Neural-network predictions for known or invented materials

Formula & Functional & Remark & Mass per unit volume [g/cm3] \\
\hline
70.9In2O3–29.1MgO glass (mol%) & ML-r2SCAN+rVV10 & a learned potential made the glass & 6.43 \\
94SiO2–6SrO glass (mol%) & ML-r2SCAN+rVV10 & a learned potential made the glass & 2.38 \\
amorphous W92In8 oxide & ML-r2SCAN+rVV10 & a learned potential made the glass & 5.45 \\
Sc52In15Se33 glass & ML-r2SCAN+rVV10 & a learned potential made the glass & 4.65 \\
56Sc2O3–44La2O3 glass (mol%) & ML-r2SCAN+rVV10 & a learned potential made the glass & 5.15 \\
73Nb2O5–20La2O3–7Bi2O3 glass (mol%) & ML-r2SCAN+rVV10 & a learned potential made the glass & 5.14 \\
32.5In2O3–22.5ZnO–22.5TeO2–22.5SnO2 glass (mol%) & ML-r2SCAN+rVV10 & a learned potential made the glass & 6.41 \\
Co35S38Ta18Ga9 glass & ML-r2SCAN & a learned potential made the glass & 8.10 \\
36.1Al2O3–44.9WO3–19MgO glass (mol%) & ML-r2SCAN+rVV10 & a learned potential made the glass & 4.68 \\
amorphous Si82Al18 oxynitride with 85% N & ML-r2SCAN+rVV10 & a learned potential made the glass & 3.01 \\
60SiO2–22.1ZnO–12.6ZrO2–5.3Ga2O3 glass (mol%) & ML-r2SCAN+rVV10 & a learned potential made the glass & 3.33 \\
34.1Ta2O5–20.9Al2O3–35.7ZrO2–9.3GeO2 glass (mol%) & ML-r2SCAN+rVV10 & a learned potential made the glass & 6.13 \\
W58N42 glass & ML-r2SCAN & a learned potential made the glass & 15.03 \\
amorphous Al55Ti36As9 oxide & ML-r2SCAN+rVV10 & a learned potential made the glass & 3.61 \\
80.2P2O5–19.8MgO glass (mol%) & ML-r2SCAN+rVV10 & a learned potential made the glass & 2.54 \\
non-crystalline Si6Sb6W88 & ML-r2SCAN+rVV10 & a learned potential made the glass & 16.55 \\
Zr30In15S55 glass & ML-r2SCAN+rVV10 & a learned potential made the glass & 4.75 \\
amorphous Si73Al18P9 oxide & ML-r2SCAN+rVV10 & a learned potential made the glass & 2.29 \\
La30Ag16Te26Se28 glass & ML-r2SCAN+rVV10 & a learned potential made the glass & 6.26 \\
amorphous Zr36W24Si24Mn16 oxide & ML-r2SCAN+rVV10 & a learned potential made the glass & 4.62 \\
amorphous Mo75Hf25 oxide & ML-r2SCAN+rVV10 & a learned potential made the glass & 5.42 \\
Y0.77Zr0.23O0.876N0.493 glass & ML-r2SCAN+rVV10 & a learned potential made the glass & 5.14 \\
amorphous La39Se61 & ML-r2SCAN+rVV10 & a learned potential made the glass & 5.82 \\
64SnO2–24ZnO–12SrO glass (mol%) & ML-r2SCAN+rVV10 & a learned potential made the glass & 6.15 \\